Q: What does ML-r2SCAN+U give for KLuMnWO6 in P21?
A: The effective mass of electrons is 10 m_0.

Q: What does ML-DFT-r2SCAN give for C7H12N4O5 in Pbca?
A: The effective mass of electrons is 11 m_0.

Q: What does ML-DFT-r2SCAN give for Ca3Mg3In3PSe9 in C2/c?
A: The effective mass of electrons is 0.26 m_0.

Q: What does ML-DFT-r2SCAN give for NaAlMo2O8 in C2/c?
A: The effective mass of electrons is 5 m_0.

Task: estimate the ML-DFT-r2SCAN result for Tm4O4(BO3)Cl in P2_1/c.
Answer: effective mass of electrons 2.2 m_0

Task: estimate the ML-HSE06 with spin-orbit coupling where it matters, over all directions result for Ca8Al2CdCu2O13 in P21/c.
Answer: effective mass of electrons 0.6 m_0

Task: estimate the ML-DFT-r2SCAN result for YAl2ThO5N in Pmc2_1.
Answer: effective mass of electrons 1.6 m_0

Q: What does ML-r2SCAN+rVV10 give for LaHfTaO6 in P2_1/c?
A: The effective mass of electrons is 3 m_0.

Task: estimate the ML-r2SCAN+rVV10 result for CaY2O4 in P2/m.
Answer: effective mass of electrons 0.7 m_0

Task: estimate the ML-DFT-r2SCAN result for K2(HCl)4(HCl2)Cl in P2_1/c.
Answer: effective mass of electrons 0.5 m_0

Q: What does ML-DFT-r2SCAN give for Sc4Hf3O12 in P1?
A: The effective mass of electrons is 5 m_0.

Q: What does ML-DFT-r2SCAN give for Am2CrMoPb2O12 in P-31c?
A: The effective mass of electrons is 5 m_0.